Task: estimate the ML-DFT (r2SCAN) result for MnAl8Ga4Pd (space group Pmmm).
Answer: ΔE<sub>f</sub> -0.17 eV/atom